Estimated by a model fitted to DFT

| Formula | Case | Functional | Result |
|---|---|---|---|
| wurtzite GaN | nearest-neighbor pair of substitutional Hf on the Ga sublattice and a B_Ga substitution | ML-predicted HSE06 | binding energy (positive if they attract) (between neutral defects) 0.16 eV |
| crystalline InGaZnO4, with Ga and Zn ordered in rows | In at an interstitial site paired with the V_Ga defect at nearest-neighbour distance | ML-predicted HSE06 | fixed-charge binding energy for v_Ga(-3) + In_i(+3) → v_Ga–In_i(0) 5.64 eV |